Machine-learning estimates, not calculations

formula, functional, remark, work of separation [J/m²]
Pm-3m PrCd(100) on P-6m2 GaSe(0001), estimated r2SCAN+rVV10, this method failed a lab check: work of separation, 1.5
Fm-3m Co(110) on P63/mmc Ti2GaC(10-10), estimated r2SCAN+rVV10, -, 2.47
rhombohedral Ni3Se2(10-11)/413 MAX phase AlTi4N3(0001) interface, estimated r2SCAN+rVV10, -, 3.67
CsCl-type HoRh(110)/cubic Ca3SnO(110) interface, estimated r2SCAN+rVV10, this method failed a lab check: work of separation, 1.31
orthorhombic NiSi(001)/A15 Nb3Au(100) interface, estimated r2SCAN+rVV10, -, 4.21
hexagonal V2AlC(0001)/rhombohedral Al2O3(0001) interface, estimated r2SCAN+rVV10, this method failed a lab check: work of separation, 2.73
rutile-type IrO2(100)/cubic RbBr(100) interface, estimated r2SCAN+rVV10, this method failed a lab check: work of separation, 0.41
A15 Nb3Au(100)/hexagonal TaB2(0001) interface, estimated r2SCAN+rVV10, -, 4.95
CaF2-type NiSi2(110)/trigonal Ag2BaS2(0001) interface, estimated r2SCAN+rVV10, this method failed a lab check: work of separation, 0.98
orthorhombic PbBr2(001)/trigonal PtS2(0001) interface, estimated r2SCAN+rVV10, -, 0.24
orthorhombic PdGe(111)/body-centered cubic Ta(100) interface, estimated r2SCAN+rVV10, -, 4.03
tetragonal NbPd3(101)/orthorhombic Ni2Si(100) interface, estimated r2SCAN+rVV10, -, 4.84